| Formula | Space group | Method | Plasma frequency [eV] |
|---|---|---|---|
| YPt2ZnGa | I-4m2 | ML-r²SCAN | 5.74 |
| LaV₅ZnIn₄ | P-42m | ML-r²SCAN | 1.85 |
| La₆In₅Bi | Immm | ML-r²SCAN | 2.76 |
| Ba5Y5SeS9 | I4/mmm | ML-r²SCAN | 3.67 |
| Y₇ScZn₂Te₆ | P4/n | ML-r²SCAN+rVV10 | 2.07 |
| Sr₃Pd₃Zn | Cmcm | ML-r²SCAN | 3.15 |
| Sn₃LaS₄ | Cmmm | ML-r²SCAN | 2.90 |
| Hf₃Ir₂Au₃ | P-62m | ML-r²SCAN | 3.66 |
| Sc₃Ta₁₄Pd₇Se₅₀S₃ | P4/n | ML-r²SCAN+rVV10 | 1.21 |
| TeNi₄Pt₄ | I4/mmm | ML-r²SCAN | 4.47 |
| PtSn4 | Ccce | ML-r²SCAN | 4.13 |
| Hf₃Mn₄TaTi₈ | R-3m | ML-r²SCAN | 2.58 |